Estimates from a network trained on simulations for known or invented materials (not simulated directly)

| compound | space group | system | functional | remark | result |
|---|---|---|---|---|---|
| Tl₂CdSiTe₄(100) | I4̄2m | - | ML-r2SCAN+rVV10 | - | surface energy γ 0.30 J/m² |
| NbNi₃/BeTe(001) | - | - | ML-r2SCAN | - | interface energy 1.29 J/m² |
| MnGa3Ni2Ir12 | Fmmm | - | ML-HSE06 | - | predicted energy band gap 0.00 eV |
| K2LiWF6 | P-1 | - | ML-r2SCAN+U | - | mh 14.8 m₀ |
| Ca₂BeSe₃ | Imm2 | Seᵢ center, at the defect's most favorable μ limit | ML-r2SCAN with HSE06 band edges | further charges may be stable | defect formation enthalpy with the Fermi energy at midgap 0.70 eV |
| monolayer PdS2 on ZrSiSe | - | - | ML-r2SCAN+rVV10 with HSE06 band edges | this method failed a lab check | electron Schottky barrier 0.92 eV |
| K₂HfMoN₄ | I4̄ | - | ML-r2SCAN | - | conduction-band effective mass 0.83 m₀ |
| β-Al1.5Ga0.5O3/β-Al0.75Ga1.25O3 on β-Ga2O3(001) | - | - | an ML model of a dielectric-dependent hybrid with spin–orbit coupling | this method failed a lab check | barrier height for electrons going from the first layer to the second layer -0.64 eV |
| silver | Fm3̄m | isolated Bi solute atom | ML-r2SCAN | - | solution energy relative to the elemental solute 0.58 eV |
| Mg₂BeTe₃ | Cmc2₁ | - | ML-r2SCAN+rVV10 | - | bulk modulus K 44.9 GPa |
| amorphous H₀.₃₉B₀.₃₂O₀.₂₉ (ρ = 2.374 g/cm³) | - | - | ML-r2SCAN+rVV10 | a learned potential made the glass | per-atom formation energy -0.86 eV per atom |
| Rb₂Ba₃Cu₂Sb₂S₁₀ | Pmma | - | ML-HSE06 | - | optical dielectric constant 5.20 |